# A fitted model's guesses for possibly hypothetical materials (not simulated directly)

At the ML-HSE06 with spin–orbit coupling level, ZnS0.4375Te0.5625/Ge on Ge(110) (remark: this method failed a lab check) shows an Ec(Ge) - Ec(ZnS0.4375Te0.5625) of -0.40 eV.

According to ML-HSE06 with spin–orbit coupling, Al0.5625Ga0.4375As0.9375Sb0.0625/InP on GaAs(001) (remark: this method failed a lab check) has an Ec(InP) - Ec(Al0.5625Ga0.4375As0.9375Sb0.0625) of -0.52 eV.

At the ML-HSE06 with spin–orbit coupling level, In0.1875Al0.8125As0.8125Sb0.1875/MgS0.5Se0.5 on GaAs(001) (remark: this method failed a lab check) shows an Ec(MgS0.5Se0.5) - Ec(In0.1875Al0.8125As0.8125Sb0.1875) of 0.13 eV.

At the ML-HSE06 with spin–orbit coupling level, In0.625Al0.1875Ga0.1875As/In0.75Ga0.25P on InP(110) (remark: this method failed a lab check) shows an Ec(In0.75Ga0.25P) - Ec(In0.625Al0.1875Ga0.1875As) of 0.09 eV.

At the ML-HSE06 with spin–orbit coupling level, InSb/MgSe0.4375Te0.5625 on InSb(110) (remark: this method failed a lab check) shows an Ec(MgSe0.4375Te0.5625) - Ec(InSb) of 0.79 eV.

According to ML-HSE06 with spin–orbit coupling, In0.625Ga0.375Sb/In0.625Al0.375As0.5Sb0.5 on GaSb(001) (remark: this method failed a lab check) has an Ec(In0.625Al0.375As0.5Sb0.5) - Ec(In0.625Ga0.375Sb) of -0.02 eV.

At the ML-HSE06 with spin–orbit coupling level, Si0.34375Ge0.65625/Si on Si0.9375Sn0.0625(110) (remark: this method failed a lab check) shows an Ec(Si) - Ec(Si0.34375Ge0.65625) of -0.29 eV.

According to ML-HSE06 with spin–orbit coupling, In0.9375Ga0.0625As/In0.625Ga0.375As0.8125Sb0.1875 on In0.3125Al0.6875As(110) (remark: this method failed a lab check) has an Ec(In0.625Ga0.375As0.8125Sb0.1875) - Ec(In0.9375Ga0.0625As) of 0.15 eV.